Surrogate-model predictions

1. R-3m KYS2 (0001) covered by Pnma molybdenum digermanide (001): ML-estimated r2SCAN+rVV10 (remark: this method failed a lab check: work of separation) interface separation energy 0.47 J/m²
2. P63/mmc Ta3AlC2 (0001) covered by Fm-3m tantalum carbide (100): ML-estimated r2SCAN+rVV10 interface separation energy 3.96 J/m²
3. Pm-3m ZrIr3(100) on P42/mnm IrO2(101): ML-estimated r2SCAN+rVV10 interface separation energy 4.31 J/m²
4. I4/mmm lead tetrafluoride (001) covered by Pm-3m TiRe (110): ML-estimated r2SCAN+rVV10 (remark: this method failed a lab check: work of separation) interface separation energy 5.89 J/m²
5. R-3m Ti8C5(01-12) on Im-3m Fe(100): ML-estimated r2SCAN+rVV10 interface separation energy 3.45 J/m²
6. F-43m zinc telluride (110) covered by R-3m RbDyO2 (0001): ML-estimated r2SCAN+rVV10 interface separation energy 0.23 J/m²
7. Fm-3m SnF3 (100) covered by Pa-3 palladium diarsenide (100): ML-estimated r2SCAN+rVV10 (remark: this method failed a lab check: work of separation) interface separation energy 0.46 J/m²
8. Fm-3m Ag(110) on Fd-3m CoCr2O4(100): ML-estimated r2SCAN+rVV10 (remark: this method failed a lab check: work of separation) interface separation energy 1.39 J/m²
9. Fd-3m Ca2Ta2O7(100) on Fm-3m MgSe(100): ML-estimated r2SCAN+rVV10 interface separation energy 0.71 J/m²
10. P21/c zirconia (111) covered by C2/m Ni3Sn4 (001): ML-estimated r2SCAN+rVV10 (remark: this method failed a lab check: work of separation) interface separation energy 0.77 J/m²
11. Fm-3m copper (110) covered by P4/mmm TiAlN2 (001) [rock salt (100)]: ML-estimated r2SCAN+rVV10 interface separation energy 2.21 J/m²
12. P21/m zirconium triselenide (001) covered by Cmcm Y3Ge4 (001): ML-estimated r2SCAN+rVV10 (remark: this method failed a lab check: work of separation) interface separation energy 1.25 J/m²
13. Im-3m Nb(110) on Pm-3m Ca3PN(110): ML-estimated r2SCAN+rVV10 (remark: this method failed a lab check: work of separation) interface separation energy 1.49 J/m²
14. R3m molybdenum disulfide (0001) covered by I-42d copper aluminum disulfide (101): ML-estimated r2SCAN+rVV10 interface separation energy 0.27 J/m²
15. R-3 chromium germanium telluride (0001) covered by I4/mmm indium (101): ML-estimated r2SCAN+rVV10 (remark: this method failed a lab check: work of separation) interface separation energy 0.39 J/m²
16. indium (101) coating on Sc-terminated scandium diboride (11−21): ML-estimated r2SCAN+rVV10 (remark: this method has passed no lab check, and failed one on pairs that react) work of interfacial separation per unit area 1.8 J/m²